{"compound": "Cu2SnTe3 (copper tin telluride)", "space_group": "Cmc21, no. 36", "method": "ML-r²SCAN+rVV10", "bulk modulus [GPa]": 53}
{"compound": "Mg2Pb3O8 (magnesium lead oxide)", "space_group": "C2/m, no. 12", "system": "(111)-oriented surface, from the bulk band edges", "method": "ML-HSE", "ionization energy [eV]": 7.99}
{"compound": "BaLa2O4 (barium lanthanum oxide)", "space_group": "R-3m, no. 166", "method": "ML-r²SCAN", "estimated band gap [eV]": 3.60}
{"compound": "intermetallic YRhZn2", "space_group": "R3m, no. 160", "method": "ML-r²SCAN", "formation energy [eV/atom]": -0.57}